Surrogate-model predictions

ML-HSE06 gives Ag at an Al site paired with a S_O substitution in θ-Al2O3 (C2/m) (remark: shallow levels aren't counted) a transition level above valence band (-1/-2) of 2.95 eV. ML-estimated HSE06 predicts that B on Si's site next to Be on Ge's site in SiGe, ordered as zinc blende (the real alloy is random) (remark: shallow levels aren't counted) has a -2/-3 level below the conduction band minimum of 0.72 eV. estimated HSE gives interstitial O next to interstitial vanadium (V, which isn't a vacancy) in bixbyite In2O3 (Ia-3) a pair binding energy (positive means attraction) for neutral defects of 2.57 eV. ML-estimated r2SCAN predicts that the Mo interstitial [+2] in ZnS (zinc-blende) has a migration barrier of 1.07 eV. estimated HSE06 gives a complex of Lu at a site normally held by Hf and N at an interstitial site at nearest-neighbour separation in monoclinic HfO2 (remark: shallow levels aren't counted) a position of the +2/+1 level above the VBM of 1.25 eV. ML-predicted HSE06 predicts that the Al_W-O_i pair in 2H-WSe2 (remark: shallow levels aren't counted) has an energy of the 0/-1 transition above the valence band top of 0.32 eV. ML-HSE06 gives one O atom in an interstitial position and one Na atom in place of a host Zr atom on neighbouring sites in monoclinic ZrO2 an energy gain upon Na_Zr(-1) + O_i(+1) → Na_Zr–O_i(0) of 1.6 eV. ML-HSE06 gives Zr substituting for B beside Si replacing a B atom in h-BN a neutral binding energy of 1.61 eV. ML-estimated HSE06 gives interstitial Mn with Ga occupying one Al site as its nearest neighbour in wurtzite AlN (P63mc) (remark: shallow levels aren't counted) an energy of the +3/+2 transition below the conduction band bottom of 4.89 eV. estimated HSE06 gives substitutional Lu on the Ga site directly beside the Sc-on-Ga substitution in beta-Ga2O3 a binding energy (attraction positive) for Lu_Ga(0) + Sc_Ga(0) → Lu_Ga–Sc_Ga(0) of 0.05 eV. ML-HSE06 gives interstitial H atoms in charge state -1 in GeO2 (P3121) (α-quartz) a migration barrier of 0.59 eV. ML-predicted HSE06 gives Ti on Al's site next to interstitial Mn in zinc-blende AlAs (remark: shallow levels aren't counted) a ε(+1/0) referenced to the valence band edge of 1.26 eV. ML-HSE06 gives Ga on Si's site next to interstitial vanadium (V, which isn't a vacancy) in alpha-quartz SiO2 (P3221) a pair binding energy ((Ga_Si-vanadium_i)^+1 from Ga_Si^-1 + vanadium_i^+2, positive if bound) of 2.84 eV. estimated HSE06 gives the V_Zr-Na_i complex in Hf0.5Zr0.5O2 in hafnia's polar orthorhombic form, with Hf and Zr in alternate (001) planes (remark: shallow levels aren't counted) an energy of the 0/-1 transition below the conduction band bottom of 4.13 eV. surrogate HSE06 gives a complex of a carbon atom occupying an oxygen site and a beryllium interstitial in rutile SnO2 a pair binding energy for a Fermi level at the conduction band's bottom of 1.77 eV. ML-predicted DFT-r2SCAN gives vanadium hopping between interstitial positions in CdTe (cadmium telluride) (q=0) a migration barrier of 0.72 eV. ML-estimated r2SCAN predicts that sulfur migration by the vacancy mechanism in ZnTe (F-43m) (zinc-blende, on Te's site, paired with a vacancy of Te, charge 0) has a hopping barrier for long-range diffusion of 1.95 eV. ML-estimated HSE06 gives substitutional Si on the C site adjacent to Ga on the C sublattice in 4H-SiC a reaction energy gain for Ga_C(+1) + Si_C(+1) → Ga_C–Si_C(+2) of 0.96 eV. ML-estimated HSE06 predicts that the P_Si-W_Si pair in silicon has an equilibrium binding energy at the conduction band's bottom of 0.7 eV. ML-HSE06 gives Hf substituting for Ga next to an extra, interstitial Co atom in wurtzite GaN (remark: shallow levels aren't counted) an energy of the +3/+2 transition below the conduction band bottom of 2.41 eV. ML-predicted HSE06 predicts that Be at a Zn site next to Sn in place of one Ga atom in InGaZnO4 (P2/m) (an ordered alloy) has an energy released by the reaction Be_Zn(0) + Sn_Ga(+1) → Be_Zn–Sn_Ga(+1) of 0.11 eV. ML-predicted HSE06 predicts that substitutional Te on the Se site and the Ni interstitial side by side in zinc-blende ZnSe (F-43m) has a binding energy of the +2 complex of 0.18 eV. estimated HSE06 predicts that F in place of one C atom next to a Ti atom occupying a C site in C (Fd-3m) has a binding energy (positive if they attract) (F_C(+1) + Ti_C(0) → F_C–Ti_C(+1)) of 3.6 eV. ML-estimated HSE06 predicts that Ga substituting for P directly beside S on the P sublattice in zinc-blende InP (remark: shallow levels aren't counted) has a transition level above valence band (+2/+1) of 0.26 eV.